# Predictions of a model fitted to DFT for possibly hypothetical materials (not simulated directly)

## rhombohedral RbHoO<sub>2</sub> (10-14) covered by hexagonal GaN (11-20)
ML-r2SCAN+rVV10 results
remark: this method failed a lab check
work of separation: 1.3 J/m²

## hexagonal C (0001) covered by tetragonal Pt<sub>3</sub>Ge (101), lattice match 2
ML-r2SCAN+rVV10 results
remark: this method failed a lab check
work of separation: 0.5 J/m²